# Learned estimates of DFT results for possibly hypothetical materials

## monoclinic HfZrO₄(001) [ferroelectric hafnia (100)] on a SrHCl(001) substrate
ML-r²SCAN+rVV10 with HSE06 band edges results
valence offset (film less substrate): -1.49 eV

## KZr₄Ti₂Se₈ [P2/m, No. 10]
ML-DFT (r2SCAN) results
formation energy: -1.49 eV per atom

## (001)-oriented TiNiIr₂ surface [P4/mmm, No. 123]
ML-DFT (r2SCAN) results
surface energy: 3.00 J/m²

## R3m NiS(11-20) on Fm-3m BaTe(100)
ML-r²SCAN+rVV10 with HSE06 band edges results
remark: this method failed a lab check
electron barrier: 1.50 eV

## Cs₂TlBiBr₆ [Fm3̄m, No. 225], V_Br×, Br-rich
ML-r²SCAN+rVV10 results
formation energy: 2.53 eV

## Rb2TeO4 [Pnma]
ML-DFT (r2SCAN) results
remark: without LO-TO splitting
highest zone-center phonon: 826 cm⁻¹

## Ga₃₂Ge₁₀Si₁₈Se₄₀ glass
ML-r²SCAN+D3 results
remark: a learned potential made the glass
predicted gap without tail states: 1.73 eV

## C13H16F6O [P-1]
ML-r²SCAN+rVV10 results
electron effective mass: 6.5 electron masses

## Ba₂MgFeF₈ [P4̄, No. 81]
ML-r²SCAN+U results
remark: without LO-TO splitting
highest zone-center phonon: 508 cm⁻¹

## CaZn₇Cu₄O₁₂ [R3c, No. 161]
ML-DFT (r2SCAN) results
electron effective mass: 1.96 electron masses

## Hf₃PtO₈ [P4̄3m, No. 215]
ML-DFT (PBEsol) results
static dielectric constant: 26.3

## (112̄0)-oriented Ra₅Nb₄O₁₅ surface [P3̄m1, No. 164]
ML-DFT (r2SCAN) results
ionization energy: 5.88 eV

## LiSrCuSnSe₄ [I4̄, No. 82]
ML-r²SCAN+rVV10 results
electron effective mass: 0.32 electron masses

## Zr in Pt at 900 K
ML-DFT (r2SCAN) results
free energy of segregation to grain boundaries: -0.14 eV

## Cs₂Se [Fm3̄m, No. 225]
ML-hybrid DFT (HSE06) results
electronic permittivity: 3.36

## Ho₂Au₃Ga₂ [R3̄m, No. 166]
ML-DFT (r2SCAN) results
plasma frequency: 3.88 eV